Approximate values from a learned model for real and hypothetical materials.

ML-r2SCAN run on LaIn (211) (Pm-3m) finished: work function = 3.01 eV
ML-r2SCAN run on CaLaAu4 (Imm2), (001) surface finished: work function = 3.09 eV
ML-PBEsol run on ScTa2Fe3 (001) (P4/mmm) finished: work function = 2.81 eV
ML-r2SCAN run on ScPdNi6 (P4/mmm), (100) surface finished: work function = 4.40 eV
ML-r2SCAN run on Nb15CdB16 (021) (Cmm2) finished: work function = 4.10 eV
ML-r2SCAN run on Y5InSe4 (310) (I4/m) finished: work function = 3.05 eV
ML-PBEsol run on Y6Sb5 (11-1) (C2/m) finished: work function = 3.42 eV
ML-r²SCAN+rVV10 run on SrLa3RhC3N4 (100) (Pbam) finished: work function = 2.54 eV
ML-r2SCAN run on AcB2C (11-23) (R-3m) finished: work function = 2.50 eV
ML-r2SCAN run on Y5Ge3 (102) (I4/mcm) finished: work function = 3.27 eV
ML-r²SCAN+rVV10 run on IrPdAl2 (111) (Cmme) finished: work function = 4.70 eV
ML-r2SCAN run on Mg4Pd3Au (0001) (R-3m) finished: work function = 3.90 eV
ML-r2SCAN run on Ba3Tl (Pm-3m), (110) surface finished: work function = 2.19 eV
ML-r2SCAN run on TiIr3Ge2 (100) (P2_1/m) finished: work function = 4.67 eV
ML-r2SCAN run on La3ZnIn2 (001) (P4/mmm) finished: work function = 3.65 eV
ML-r2SCAN run on YTh2Si3Ni9 (P4/m), (121) surface finished: work function = 3.89 eV